Surrogate-model predictions

formula, method, remark, ideal work of separation [J m⁻²]
cubic MgPd (110)/t-HfO2 (101) junction, ML-predicted r²SCAN+rVV10, this method failed a lab check: work of separation, 1.2
Y (0001) in contact with YB6 (111), ML-predicted r²SCAN+rVV10, "this method has passed no lab check, and failed one on pairs that react", 2.5
cubic HfRu (110)/cubic RuSi (100) junction, ML-predicted r²SCAN+rVV10, this method failed a lab check: work of separation, 4.4
tetragonal MoO2 (001)/M'-type GdTaO4 (11-1) junction, ML-predicted r²SCAN+rVV10, this method failed a lab check: work of separation, 1.8
Fm-3m Pd(110) on P4/mmm BaNb4O6(001), ML-predicted r²SCAN+rVV10, -, 1.9
P63/mmc Tc(0001) on Pnma BaCu2Se2(001), ML-predicted r²SCAN+rVV10, this method failed a lab check: work of separation, 2.7
yellow TlI (010)/orthorhombic Ca2Sn (100) junction, ML-predicted r²SCAN+rVV10, -, 0.8
orthorhombic perovskite SrNbO3 (010)/cubic CsCl (110) junction, ML-predicted r²SCAN+rVV10, this method failed a lab check: work of separation, 0.8
Pb (111) in contact with LaPO4 (010), ML-predicted r²SCAN+rVV10, this method failed a lab check: a work of adhesion's change between two substrates, 0.3
P42/nmc HfO2(101) on R-3m Bi2Se3(0001), ML-predicted r²SCAN+rVV10, -, 0.3
P63/mmc Ti(0001) on P-4m2 InGaP2(001) [zincblende (100)], ML-predicted r²SCAN+rVV10, this method failed a lab check: work of separation, 3.3
body-centered cubic Na (100)/tetragonal AlInAs2 (001) [zincblende (100)] junction, ML-predicted r²SCAN+rVV10, this method failed a lab check: work of separation, 1.1